Task: estimate the ML-r²SCAN+rVV10 result for Ga2O5 [I4/m].
Answer: zero-point vibrational energy (ZPVE) 75 meV/atom

Q: What does ML-r2SCAN give for K4HgMo3O12 [C2/c]?
A: The stiffness matrix element C44 is 12.7 GPa.

Task: estimate the ML-r2SCAN result for Sr(BF4)(PF6) [P-62m].
Answer: in-plane (ab) hole effective mass 17.7 m0

Task: estimate the ML-r2SCAN result for Zn4Ni9Pd10Pt5 [Pm-3m].
Answer: saturation magnetization 0.324 T